At the ML-r2SCAN with HSE06 band edges level, Sb on the Si site (SbSi) in Mg₂SiS₄ (space group Imma, no. 74) (at the allowed chemical potentials that minimize its formation energy) (remark: further charges may be stable) shows a ΔHf (EF = E_VBM + Eg/2) of 0.88 eV.

At the ML-r2SCAN meta-GGA level, the (01-18) surface plane of La₂Co₁₅Ga₂ (space group R-3m, no. 166) shows a workfunction of 3.68 eV.

At the ML model of a dielectric-dependent hybrid + spin-orbit coupling level, the β-Al₁.₂₅In₀.₂₅Ga₀.₅O₃/β-Al₀.₅In₀.₂₅Ga₁.₂₅O₃ heterojunction, (010) orientation, at the in-plane lattice constant of β-Al₀.₂₅In₀.₂₅Ga₁.₅O₃ (remark: this method failed a lab check) shows a conduction band offset (β-Al₀.₅In₀.₂₅Ga₁.₂₅O₃ relative to β-Al₁.₂₅In₀.₂₅Ga₀.₅O₃) of -0.50 eV.

According to ML-r2SCAN+U and HSE06, BaCu(BO₃)₂ (space group R-3, no. 148) has a total (electronic + ionic) dielectric constant of 14.3.